Within ML-HSE06, a-SiLaTaO$_x$N$_y$ (Si:La:Ta = 49:36:15, O:N = 66:34) (remark: a learned potential made the glass) is found to have a predicted gap with tail states of 3.94 eV.
Within ML-HSE06, Hf at the Pt position ($\mathrm{Hf_{Pt}}$) in MgZn$_3$Pt$_2$O$_8$ (C2/m) (remark: further charges may be stable) is found to have an ε(+/0) − E$_v$ of 0.14 eV.